ML-r2SCAN predicts that melt-quenched amorphous W-doped TiO₂ (22 cation % W) (remark: a learned potential made the glass) has an ε_s of 24.4.
ML-r2SCAN gives CoW₇Te₁₆ (P6̄m2, No. 187) a shear modulus of 21.9 GPa.
ML-r2SCAN+rVV10 gives DyY₃Tl₄S₈ (Pm3̄, No. 200) an E_f of -1.68 eV/atom.
ML-HSE06 + SOC gives the Hg₀.₃₇₅Zn₀.₆₂₅S/Al₀.₈₇₅Ga₀.₁₂₅As heterojunction, (001) orientation, at the in-plane lattice constant of GaAs (remark: this method failed a lab check) a band offset CBM(Al₀.₈₇₅Ga₀.₁₂₅As) − CBM(Hg₀.₃₇₅Zn₀.₆₂₅S) of 0.86 eV.
ML-r2SCAN+rVV10 gives a CaAg(001)/Sr₃Ti₂O₇(001) stack (remark: this method failed a lab check) an interface separation energy of 1.00 J/m^2.
ML-HSE06 + SOC gives the In₀.₄₃₇₅Ga₀.₅₆₂₅As/Zn₀.₁₈₇₅Cd₀.₈₁₂₅S heterojunction, (001) orientation, at the in-plane lattice constant of InP (remark: this method failed a lab check) a band offset VBM(In₀.₄₃₇₅Ga₀.₅₆₂₅As) − VBM(Zn₀.₁₈₇₅Cd₀.₈₁₂₅S) of 1.32 eV.
ML-r2SCAN gives Ta₃Rh₃Sb₄ (I4̄3d, No. 220) a hole eff. mass of 1.60 m0.
ML-r2SCAN predicts that magnesium pyrovanadate (C2/c, No. 15) has a mean linear CTE at 300 K of 2.8 ppm/°C.
ML-r2SCAN+rVV10 gives a PtCoO₂(011̄2)/Ba₂PbO₄(112) stack (remark: this method failed a lab check) an interface separation energy of 1.43 J/m^2.
ML-r2SCAN+rVV10 predicts that La and Te on each other's sites in La8Te9 (R-3m) (charge: 0) has an energy cost of swapping two nearby atoms of 5.36 eV.
ML-r2SCAN+U gives InCa₂F₆ (P4₂/mnm, No. 136) (remark: without LO-TO splitting) an ω_max(Γ) of 458 1/cm.
ML-HSE06 gives a Sr(OCN)₂(111) slab (C2/c, No. 15) (from the bulk band edges) an ionisation energy of 7.24 eV.
ML-r2SCAN gives melt-quenched amorphous Al-Zr-O (cation ratio Al:Zr = 62:38) (remark: a learned potential made the glass) an ε_s of 14.3.
ML-r2SCAN predicts that the interchange of one Ba atom and one In atom in Ba₂HgIn₃ (Cm, No. 8) (charge: 0) has an energy cost of swapping two nearby atoms of 1.72 eV.
ML-HSE06 gives a vacant Li site (Va_{Li}) in Tb₃LiSiSe₇ (P6₃, No. 173) (remark: further charges may be stable; 4f levels left out) an E(0/-) - E_VBM of 0.22 eV.
ML-PBEsol + SOC gives BaAuAl₆ (P4/mmm, No. 123) an electron-phonon resistivity at 300 K of 17.7 micro-ohm cm.